Values estimated by a neural network (not first-principles results).

We ran ML-r2SCAN and r2SCAN+rVV10 on C₅H₁₂CuBrN₂S (P1̄) and found that its low-frequency dielectric constant is 4.26.
When GeC (P3m1) is calculated with ML-r²SCAN, the low-frequency dielectric constant is 10.6.
We ran ML-r²SCAN on Ba₃Ta₂Si₂N₈ (Pca2₁) and found that its low-frequency dielectric constant is 15.3.
We ran ML-r2SCANh on Al₃Cd₃Sb₃TeSe₂ (R3) and found that its low-frequency dielectric constant is 10.8.
We ran ML-r2SCAN+rVV10 and HSE06 on PtAu₂F₈ (P1̄) and found that its low-frequency dielectric constant is 6.05.
When TlBiAs₂S₆ (P2₁) is calculated with ML-r²SCAN, the low-frequency dielectric constant is 23.4.
When K₂V₈O₂₁ (C2/m) is calculated with ML-r2SCAN+U, with HSE06's ε∞, the low-frequency dielectric constant is 32.2.
When LiScTe₂ (P3̄m1) is calculated with ML-r²SCAN, the low-frequency dielectric constant is 21.7.